Estimated by a model fitted to DFT

| Formula | Symmetry | Case | Method | Remark | Result |
|---|---|---|---|---|---|
| 4H-SiC | P63mc | Nb_Si-Sn_C pair | estimated HSE06 | shallow levels aren't counted | +2/+1 thermodynamic level (from VBM) 0.31 eV |
| bixbyite Y2O3 | - | Be on Y's site next to Si on Y's site | ML-predicted HSE06 | - | binding energy of the -2 complex 0.54 eV |
| litharge-type SnO | - | Sb interstitial with charge +5 | ML-HSE06 | - | migration barrier 1.52 eV |
| HfO2 | P21/c | migration of interstitial In, monoclinic, charge +3 | ML-estimated r2SCAN | - | migration barrier 2.37 eV |
| wurtzite GaN | - | Ca on Ga's site next to Sr on Ga's site | estimated HSE06 | - | binding energy (Fermi level at the valence band's top) 0.53 eV |
| monoclinic Ga2O3 | - | Sr_Ga substitution paired with a Li_i interstitial | surrogate HSE06 | shallow levels aren't counted | +1/0 transition level relative to the CBM (downward) 3.56 eV |
| rhombohedral LaAlO3 | - | one Ag atom in place of a host La atom immediately neighbouring a vacancy on the O sublattice | ML-predicted HSE06 | - | charge-neutral pair binding energy 6.78 eV |
| InGaAs2 | P-4m2 | interstitial Pt in charge state 0, ordered zinc-blende | ML-estimated r2SCAN | - | migration barrier 0.49 eV |